1. FeNiP2O6 (space group No. 4): ML-r²SCAN+rVV10 E(lowest non-FM order) − E(FM) -11 meV per magnetic atom
2. VNi5In (space group No. 123): ML-r2SCAN E(lowest non-FM order) − E(FM) 0 meV per magnetic atom
3. Bi3AlMo2O12 (space group No. 127): ML-r²SCAN+D4 E(lowest non-FM order) − E(FM) -4 meV per magnetic atom
4. Sr3CoWSe6 (space group No. 167): ML-r2SCAN E(lowest non-FM order) − E(FM) -9 meV per magnetic atom